ML-r²SCAN+rVV10 predicts that monoclinic BiAtBrCl [C2/m] has a splitting between the lowest and second-lowest conduction bands of 0.5 eV.
ML-r²SCAN+rVV10 predicts that a (001)-oriented monoclinic Sb<sub>3</sub>Se<sub>2</sub>S<sub>2</sub> surface [C2/m] has a direction-averaged surface stress (tensile positive) of 0.2 N/m.
ML-r²SCAN+U and HSE06 predicts that orthorhombic NiGe<sub>7</sub>V<sub>8</sub>O<sub>32</sub> [Fmm2] has an elastic modulus c<sub>12</sub> of 90 GPa.
ML-r2SCAN gives Mn2Al2CuBRu [F-43m] an imaginary part of the dielectric constant due to interband transitions at 0.5 eV of 48.
ML-HSE06 predicts that monoclinic aluminum zirconium oxide AlZrO<sub>3</sub> [Cm] has a predicted minimum direct band gap of 2.3 eV.
ML-DD-RSH-CAM predicts that the Li<sub>Sn</sub> defect in tetragonal SnCd<sub>2</sub>SiP<sub>4</sub> [I-4] (remark: further charges may be stable) has a (0/-) charge transition level below the CBM of 1.6 eV.
ML-r2SCAN predicts that cubic Al-Ir-Rh compound Al<sub>2</sub>IrRh [Fm-3m] has an average interband contribution to Im(ε) in the 800–2500 nm range of 25.
ML-r²SCAN+U gives monoclinic CoAmP<sub>2</sub>O<sub>8</sub> [P2<sub>1</sub>/m] an elastic modulus c<sub>44</sub> of 47 GPa.
ML-r2SCAN predicts that Y2CrPdLi4 [Amm2] has an optical reflectivity R at 450 nm of 51 %.
ML-r2SCAN gives rhombohedral zirconium gallium cobalt boride Zr<sub>11</sub>Ga<sub>5</sub>Co<sub>4</sub>B [R-3m] an Im(ε) at 633 nm of 23.
ML-r2SCAN gives tetragonal ordered MgTe<sub>0.5</sub>S<sub>0.5</sub> [I-42d] a largest longitudinal piezoelectric stress constant of 0.3 C/m2.
ML-r²SCAN+rVV10 shifted to the HSE06 gap gives NaLiInBr3 [P21/m] a linear absorption coefficient (direct transitions, 589 nm) of 0 per μm.